crystal	space group	system	functional	remark	result
Cs2YF5	Pnma	(100) surface	ML-DFT-r2SCAN	-	surface energy σ 0.29 J m-2
V$_2$CH$_2$	P-3m1, no. 164	-	ML-DFT-r2SCAN	-	ΔE$_f$ -0.43 eV atom⁻¹
Sr$_2$Hf$_7$O$_{16}$	R-3, no. 148	-	ML-PBE0	-	electronic dielectric constant 3.97
La$_3$Al$_3$B$_4$Ir$_6$Pd	P4/nmm, no. 129	-	ML-DFT-r2SCAN	-	predicted VBM–CBM gap 0.00 eV
Hg$_3$SeS$_2$ (101) surface	P4$_2$/mnm, no. 136	-	ML-r²SCAN+rVV10	-	surface energy σ 0.29 J m-2
Mo2MnFe3(AsO4)6	R3	-	ML-r²SCAN+U	-	predicted VBM–CBM gap 1.53 eV
HfAl$_3$/CdS(10-10) metal-semiconductor junction	-	-	ML-r²SCAN with HSE06 band edges	this method failed a lab check	φ$_{Bn}$ -0.01 eV
TaPt$_3$/4H-SiC(000-1) metal-semiconductor junction	-	-	ML-r²SCAN with HSE06 band edges	this method failed a lab check	φ$_{Bn}$ 1.09 eV
phosphorus (P)	Cmce, no. 64	Sn at infinite dilution	ML-r²SCAN+rVV10	-	E$_{sol}$ relative to the pure solute element 0.92 eV
Ti$_6$GaSi	P4/mmm, no. 123	neutral V$_\text{Ga}$, under gallium-rich conditions	ML-DFT-r2SCAN	-	energy of formation 3.78 eV
IrAg$_8$	I4/mmm, no. 139	-	ML-DFT-r2SCAN	-	predicted VBM–CBM gap 0.00 eV
Be$_{13}$Si$_2$P$_6$ (100) surface	I-43m, no. 217	-	ML-r²SCAN+rVV10	-	surface energy σ 1.08 J m-2
V$_2$Te$_3$	R-3c, no. 167	-	ML-DFT-HSE06	-	predicted VBM–CBM gap 0.00 eV
YAs/CdSe(0001) metal-semiconductor junction	-	-	ML-r²SCAN with HSE06 band edges	this method failed a lab check	φ$_{Bn}$ -0.26 eV
La$_4$B$_4$O$_{11}$	Pbca, no. 61	-	ML-DFT-r2SCAN	-	Tr(κ$_L$)/3 of the isotopically pure material at 300 K (BTE, r2SCAN functional) 2.00 W m-1 K-1
monolayer WSSe (Se side down) on AuAl2(111)	-	-	ML-r²SCAN+rVV10 with HSE06 band edges	this method failed a lab check	φ$_{Bn}$ 0.86 eV
PdGa on 4H-SiC(000-1)	-	-	ML-r²SCAN with HSE06 band edges	this method failed a lab check	φ$_{Bn}$ 1.76 eV
La$_2$SiO$_5$(010) (P2$_1$/c) on top of Dy$_2$O$_3$(110) (Ia-3)	-	-	ML-r²SCAN+rVV10 with HSE06 band edges	4f levels left out	band offset VBM(La$_2$SiO$_5$) − VBM(Dy$_2$O$_3$) -0.26 eV
La3Mg9Co8Ni16	R3m	-	ML-DFT-PBEsol	-	modulus of rigidity (G) 48.9 GPa
HfTi$_5$Mn$_2$Al$_9$Ag	C2/c, no. 15	-	ML-DFT-r2SCAN	-	ΔE$_f$ -0.38 eV atom⁻¹
Hg0.1875Mg0.8125Se/In0.1875Al0.8125As0.5625Sb0.4375 on GaAs(001)	-	-	ML-HSE06 + spin-orbit coupling	this method failed a lab check	band offset CBM(In$_{0.1875}$Al$_{0.8125}$As$_{0.5625}$Sb$_{0.4375}$) − CBM(Hg$_{0.1875}$Mg$_{0.8125}$Se) 0.35 eV
a-Al$_2$O$_3$ with an AlPd overlayer, with 7 interfacial O atoms per nm²	-	-	ML-DFT-r2SCAN	a learned potential made the glass	ideal work of separation with unrelaxed surfaces 3.42 J m-2
SrZrO$_3$/NaSbO$_3$ heterojunction on a (001) SrTiO$_3$ substrate	-	-	an ML model of a dielectric-dependent hybrid + spin-orbit coupling	this method failed a lab check	band offset CBM(NaSbO$_3$) − CBM(SrZrO$_3$) -3.10 eV
TiCu$_2$Al/6H-SiC(000-1) metal-semiconductor junction	-	-	ML-r²SCAN with HSE06 band edges	this method failed a lab check	φ$_{Bn}$ 1.37 eV